Estimates, from a fitted model

NiCu₂GeSe₄ is characterized by a room-temperature ML-estimated electron affinity χ of 5.5 electronvolts.